ML estimates for materials that may not exist (not simulated directly).

formula, functional, remark, result
InP/In0.75Al0.25As0.1875P0.8125 (substrate: InP(110)), ML-HSE06 + spin-orbit coupling, this method failed a lab check, valence band offset of InP with respect to In0.75Al0.25As0.1875P0.8125 0.0 eV
Ge0.28125Si0.71875/Ge0.5625Si0.4375 (substrate: Si(001)), ML-HSE06 + spin-orbit coupling, this method failed a lab check, valence band offset of Si0.71875Ge0.28125 with respect to Si0.4375Ge0.5625 -0.3 eV
Mg0.9375Hg0.0625Se/Zn0.375Hg0.625Se (substrate: InP(001)), ML-HSE06 + spin-orbit coupling, this method failed a lab check, valence band offset of Hg0.0625Mg0.9375Se with respect to Hg0.625Zn0.375Se -1.0 eV
InAs0.5625P0.3125Sb0.125/InSb0.5As0.5 (substrate: InP0.8125Sb0.1875(001)), ML-HSE06 + spin-orbit coupling, this method failed a lab check, valence band offset of InAs0.5625P0.3125Sb0.125 with respect to InAs0.5Sb0.5 -0.5 eV